Machine-learning estimates, not calculations

crystal	space group	system	functional	remark	result
c-In2O3	-	one Be atom in place of a host In atom and the O monovacancy on neighbouring sites	surrogate HSE06	-	binding energy (positive if they attract) (Be_In(0) + v_O(+2) → Be_In–v_O(+2)) 1.12 eV
β-Ga2O3	-	Ge on Ga's site next to Ta on Ga's site	ML-estimated HSE06	shallow levels aren't counted	ε(+2/+1) referenced to the valence band edge 3.49 eV
α-Al2O3	-	nearest-neighbour configuration of substitutional Lu on the Al site and the Al monovacancy	ML-HSE06	shallow levels aren't counted	+3/+2 ionization level above the VBM 0.05 eV
monoclinic HfO2	P21/c	interstitial Ni beside a Sn atom occupying a Hf site	ML-estimated HSE06	-	binding energy (positive if they attract) (Sn_Hf(-2) + Ni_i(0) → Sn_Hf–Ni_i(-2)) 0.6 eV
diamond	-	H_C-S_C pair	ML-estimated HSE06	shallow levels aren't counted	transition level below conduction band (0/-1) 2.62 eV
MgO	Fm-3m	interstitial Pd atoms [+1], rock-salt	ML-estimated r2SCAN	-	migration energy 0.47 eV
4H-SiC	-	nearest-neighbor pair of In substituting for C and substitutional Ga on the Si sublattice	estimated HSE06	shallow levels aren't counted	location of ε(+2/+1) above the valence band edge 0.15 eV
monoclinic ZrO2	-	Al on Zr's site next to C on Zr's site	estimated HSE06	-	association energy for Al_Zr(-1) + C_Zr(-2) → Al_Zr–C_Zr(-3) 0.27 eV
silicon	-	nearest-neighbor pair of interstitial Ni and interstitial Fe	ML-HSE06	-	binding energy (positive if they attract) (Fe_i(0) + Ni_i(0) → Fe_i–Ni_i(0)) 0.18 eV
hexagonal La2O3	P-3m1	B_La-Zn_La pair	ML-HSE06	-	complex binding energy, B_La(-2) + Zn_La(-3) → B_La–Zn_La(-5) 0.08 eV
YF3	Pnma	Cr interstitial, q = +1, orthorhombic	surrogate r2SCAN	-	rate-limiting migration barrier 1.31 eV
2H-AlN	-	single Li interstitial and Mo on the Al sublattice on neighbouring sites	surrogate HSE06	-	charge-neutral pair binding energy 2.18 eV
Ge	-	interstitial Sb atom in the +3 charge state, diamond-cubic	ML-predicted r2SCAN	-	energy barrier for diffusion (excluding formation) 1.38 eV
zinc-blende AlAs	-	nearest-neighbor pair of a Na atom at an interstitial site and interstitial N	surrogate HSE06	-	complex binding energy with E_F at the conduction band's bottom 0.84 eV
InGaZnO4	P2/m	Zr at a site normally held by Zn paired with Fe at a site normally held by Zn at nearest-neighbour distance, an ordered alloy	estimated HSE06	-	binding energy of the complex formed via Fe_Zn(0) + Zr_Zn(+2) → Fe_Zn–Zr_Zn(+2) 0.22 eV
h-BN	P63/mmc	nearest-neighbor pair of substitutional Al on the B sublattice and Ag at a B site	estimated HSE06	shallow levels aren't counted	energy of the +1/0 transition above the valence band top 0.58 eV
GaAs	F-43m	interstitial Be diffusion, zinc-blende, charge 0	ML-predicted HSE06	-	kinetic barrier to long-range diffusion 0.91 eV
bulk 2H-MoS2	-	Cl_S-Be_i pair	estimated HSE06	-	pair binding energy at total charge +3 -0.8 eV
rutile SnO2	-	Cu_Sn substitutional defect next to one Zn atom in place of a host Sn atom	ML-predicted HSE06	-	binding energy of the +1 complex 1.25 eV
zinc-blende BAs	-	Re on the B sublattice with an extra Cr atom between lattice sites as its nearest neighbour	surrogate HSE06	-	pair binding energy (Re_B(0) + Cr_i(0) → Re_B–Cr_i(0)) 0.97 eV
InP	-	Bi_i with charge +3, zinc-blende	estimated HSE06	-	migration barrier 1.48 eV
quartz-type GeO2	-	complex of Ti substituting for Ge and interstitial O	surrogate HSE06	shallow levels aren't counted	CBM-referenced depth of ε(+2/+1) 4.88 eV
CdTe	-	P_int carrying total charge -1, zinc-blende	ML-r2SCAN	-	migration barrier 0.73 eV
HfZrO4	Pc	nearest-neighbour configuration of interstitial O and one Ca atom in place of a host Hf atom, an ordered alloy	ML-predicted HSE06	-	binding energy of the pair in charge state 0 1.46 eV
anatase TiO2	I41/amd	lanthanum atom occupying a titanium site next to zinc at a titanium site	ML-predicted HSE06	-	neutral complex dissociation energy 0.79 eV
ZrSiO4	-	Nb_i in charge state +5, zircon-type	ML-estimated r2SCAN	-	migration barrier 1.11 eV
TiSi2	Fddd	substitutional Co on the Si sublattice diffusing with a Si vacancy, C54	surrogate r2SCAN	-	rate-limiting migration barrier 1.36 eV
fluorite CaF2	-	carbon substituting for calcium paired with lithium on the calcium site	ML-HSE06	shallow levels aren't counted	transition level above valence band (-1/-3) 7.07 eV
SnO	-	Mn on interstitial sites in charge state +1, tetragonal	ML-r2SCAN	-	migration barrier 0.58 eV
wurtzite GaN	-	fluorine at a nitrogen site paired with sodium replacing a gallium atom	ML-estimated HSE06	-	equilibrium binding energy at mid-gap 2.99 eV
2H-WS2	-	F substituting for S next to one Be atom in an interstitial position	surrogate HSE06	-	binding energy for E_F pinned at mid-gap 1.33 eV
zinc-blende ZnSe	F-43m	nearest-neighbour configuration of In occupying one Zn site and the Sn-on-Zn substitution	ML-predicted HSE06	-	binding energy associated with In_Zn(+1) + Sn_Zn(+2) → In_Zn–Sn_Zn(+3) -0.62 eV